Machine-learning estimates, not calculations

formula, method, remark, work of separation [J/m²]
Im-3m Mo(111) on Fm-3m Li3Sb(111), surrogate r2SCAN+rVV10, this method failed a lab check: work of separation, 1.98
Pnma Ni3B(001) on P42/mnm MoO2(100), surrogate r2SCAN+rVV10, -, 2
Hf(10-10) (P63/mmc) deposited on Zr2Ni(101) (I4/mcm), surrogate r2SCAN+rVV10, -, 3.55
Li(110) (Im-3m) deposited on CaMg2Bi2(0001) (P-3m1), surrogate r2SCAN+rVV10, this method failed a lab check: work of separation, 0.96
NaH(100) (Fm-3m) deposited on AlGaN2(100) (Pmc21) [wurtzite (11-20)], surrogate r2SCAN+rVV10, -, 0.87
Immm RbO(011) on Pbcm CaNb2O4(010), surrogate r2SCAN+rVV10, -, 1.25
Nd(0001) (P63/mmc) deposited on CrBr3(0001) (R-3), surrogate r2SCAN+rVV10, this method failed a lab check: work of separation, 1.15
VRh3(111) (Pm-3m) deposited on ThSe2(001) (Pnma), surrogate r2SCAN+rVV10, this method failed a lab check: work of separation, 2.05